Machine-learning estimates, not calculations

{"compound": "wurtzite GaN", "space_group": "P63mc", "system": "barium atom occupying a gallium site paired with nitrogen on the gallium site", "method": "surrogate HSE06", "reaction energy gain for Ba_Ga(-1) + N_Ga(0) → Ba_Ga–N_Ga(-1) [eV]": 1.39}
{"compound": "zinc-blende SiGe", "system": "complex of a magnesium atom occupying a silicon site and phosphorus at a germanium site, an ordered alloy", "method": "ML-HSE06", "pair binding energy at total charge 0 [eV]": 1.08}
{"compound": "wurtzite AlN", "system": "Ga occupying one Al site as a nearest neighbour of Ta occupying one Al site", "method": "ML-estimated HSE06", "binding energy of the pair in charge state +2 [eV]": -0.01}
{"compound": "monoclinic HfO2", "space_group": "P21/c", "system": "Ni_i interstitial beside niobium on the hafnium site", "method": "ML-HSE06", "binding energy (positive if they attract) (Nb_Hf(+1) + Ni_i(+1) → Nb_Hf–Ni_i(+2)) [eV]": -0.11}
{"compound": "diamond cubic Si", "space_group": "Fd-3m", "system": "Sb on Si's site next to interstitial Na", "method": "estimated HSE06", "complex binding energy, Sb_Si(+1) + Na_i(+1) → Sb_Si–Na_i(+2) [eV]": -0.39}
{"compound": "4H-SiC", "system": "K on the C site next to a Fe atom at an interstitial site", "method": "estimated HSE06", "charge-conserving binding energy for K_C(+3) + Fe_i(+1) → K_C–Fe_i(+4) [eV]": -0.43}
{"compound": "zinc-blende gallium arsenide", "system": "substitutional Hf on the Ga site paired with the vanadium interstitial", "method": "ML-estimated HSE06", "complex binding energy for Hf_Ga^{1+} + vanadium_i^{0} → (Hf_Ga-vanadium_i)^{1+} (> 0 is attractive) [eV]": 0.28}
{"compound": "β-Ga2O3", "space_group": "C2/m", "system": "interstitial Cl immediately neighbouring one Mg atom in place of a host Ga atom", "method": "surrogate HSE06", "fixed-charge binding energy (q = 0) [eV]": 0.93}
{"compound": "c-In2O3", "system": "nearest-neighbour pair of a vacancy left by a missing O atom and the Mn-on-In substitution", "method": "ML-HSE06", "binding energy for Mn_In(+1) + v_O(+2) → Mn_In–v_O(+3) [eV]": -0.53}
{"compound": "theta-Al2O3", "system": "Be on Al's site next to interstitial Cr", "method": "estimated HSE06", "energy released by the reaction Be_Al(-1) + Cr_i(0) → Be_Al–Cr_i(-1) [eV]": 0.52}
{"compound": "cubic diamond (C)", "system": "nearest-neighbour configuration of Zn on the C sublattice and an extra H atom between lattice sites", "method": "surrogate HSE06", "E_B (neutral) [eV]": 3.31}
{"compound": "cubic InP", "space_group": "F-43m", "system": "tin atom occupying an indium site paired with an extra, interstitial nitrogen atom", "method": "ML-estimated HSE06", "binding energy for all-neutral constituents [eV]": 1.09}
{"compound": "quartz-type GeO2", "system": "S on the O site next to a C interstitial", "method": "ML-estimated HSE06", "reaction energy gain for S_O(0) + C_i(0) → S_O–C_i(0) [eV]": 0.82}
{"compound": "monoclinic ZrO2", "space_group": "P21/c", "system": "Te_O-W_Zr complex", "method": "ML-HSE06", "binding energy (positive if they attract) (Te_O(0) + W_Zr(+2) → Te_O–W_Zr(+2)) [eV]": 0.74}
{"compound": "beta-Si3N4", "space_group": "P63/m", "system": "interstitial O next to interstitial vanadium (V, which isn't a vacancy)", "method": "surrogate HSE06", "E_bind for (O_{i}–vanadium_{i})[0] from O_{i}[1-] + vanadium_{i}[1+] (positive means attraction) [eV]": 3.17}